# Neural-network predictions for known or invented materials

We ran ML-r²SCAN on Ca3Hf4P2 [C2/m, #12] and found that its daylight through a 10 nm film is 34.7 %.

We ran ML-r²SCAN on Sc2Nb2CN [Pmmn, #59] and found that its cohesive energy is 6.54 eV/atom.